Output of a DFT surrogate for known or invented materials:

Compound	Symmetry	Method	Result
Y2Au2Ru3	C2/m, #12	ML-r2SCAN	rms Fermi velocity 3.68 ×10⁵ m/s
LiCuO2	C2/c, #15	ML-r²SCAN+U shifted to the HSE06 gap	efficiency of an ideal solar cell 0.5 μm thick by direct absorption 6.9 %